Estimated by a model fitted to DFT

{"compound": "monoclinic ZrO2", "space_group": "P21/c", "system": "one C atom in place of a host Zr atom immediately neighbouring Na occupying one Zr site", "method": "estimated HSE06", "remark": "shallow levels aren't counted", "CBM-referenced depth of ε(+1/0) [eV]": 4.42}
{"compound": "Hf0.5Zr0.5O2 in hafnia's polar orthorhombic form, with Hf and Zr in alternate (001) planes", "system": "Ca interstitial in charge state +2", "method": "ML-estimated HSE06", "activation energy for migration [eV]": 2.19}
{"compound": "4H-SiC", "system": "one Se atom in place of a host C atom immediately neighbouring N at a site normally held by C", "method": "ML-predicted HSE06", "charge-conserving binding energy for N_C(+1) + Se_C(0) → N_C–Se_C(+1) [eV]": 0.29}
{"compound": "bulk 2H-WSe2", "system": "Sc at a site normally held by W and one Ti atom in place of a host W atom on neighbouring sites", "method": "estimated HSE06", "remark": "shallow levels aren't counted", "0/-1 thermodynamic level (from VBM) [eV]": 0.24}